Neural-network predictions for materials that may not exist.

monoclinic BiNb2O6 (space group No. 12) was studied in ML-r2SCAN, where its ħω_p equals 1.80 eV. Within ML-r2SCAN, orthorhombic Cu2Pt8S (space group No. 71) is found to have a ħω_p of 3.52 eV. tetragonal AlCuLiMg (space group No. 119) was studied in ML-r2SCAN, where its ħω_p equals 7.14 eV. tetragonal Al4Co3Pd (space group No. 123) was studied in ML-r2SCAN, where its ħω_p equals 4.37 eV. Within ML-r²SCAN+rVV10, rhombohedral In4MgO8Sn (space group No. 160) is found to have a ħω_p of 1.94 eV. Within ML-r2SCAN, triclinic Cu7Ga4Ge (space group No. 2) is found to have a ħω_p of 6.62 eV. monoclinic MgNi2Zn8 (space group No. 12) was studied in ML-r2SCAN, where its ħω_p equals 6.14 eV. monoclinic Cu4Rh10SiTi (space group No. 12) was studied in ML-r2SCAN, where its ħω_p equals 3.31 eV. Within ML-r2SCAN, orthorhombic Pt2SnTi2 (space group No. 47) is found to have a ħω_p of 3.65 eV. Within ML-r2SCAN, orthorhombic AgPdSr (space group No. 63) is found to have a ħω_p of 4.36 eV. Within ML-r2SCAN, tetragonal AgCaCoSi2 (space group No. 119) is found to have a ħω_p of 3.66 eV. Eu3TaTi6As3O11 (space group R3) was studied in ML-r²SCAN+rVV10, where its ħω_p equals 0.93 eV. MoCu6Au (space group P4/mmm) was studied in ML-r2SCAN, where its ħω_p equals 4.03 eV. hexagonal Ba3Mo5Se (space group No. 193) was studied in ML-r2SCAN, where its ħω_p equals 2.51 eV. Sr2AuIn (space group P6/mmm) was studied in ML-r2SCAN, where its ħω_p equals 3.64 eV. monoclinic Ca2Cu3Mg14Ni2 (space group No. 12) was studied in ML-r2SCAN, where its ħω_p equals 4.68 eV. monoclinic BiSTe (space group No. 12) was studied in ML-r²SCAN+rVV10, where its ħω_p equals 0.78 eV. Within ML-r2SCAN, trigonal Nb3PtW2 (space group No. 156) is found to have a ħω_p of 4.31 eV. Within ML-r2SCAN, tetragonal La8Ni3Rh21Zn16 (space group No. 122) is found to have a ħω_p of 2.25 eV. hexagonal AgGeSr (space group No. 187) was studied in ML-r2SCAN, where its ħω_p equals 4.33 eV. Hf9Pd4Au (space group P4/mbm) was studied in ML-r2SCAN, where its ħω_p equals 2.32 eV. Within ML-r2SCAN, tetragonal Ca14LiO16P21Sc28 (space group No. 139) is found to have a ħω_p of 2.36 eV. Within ML-r2SCAN, Sc3Ni3Zn8 (space group Immm) is found to have a ħω_p of 3.81 eV. NiTi2Te6 (space group Fmm2) was studied in ML-r2SCAN, where its ħω_p equals 2.08 eV.